Estimates from a network trained on simulations for materials that may not exist (not calculations)

* YOF(0001) [R-3m] with a Rh2P(111) [Fm-3m] overlayer: ML-r2SCAN+rVV10 shortest distance across the interface 2.41 angstrom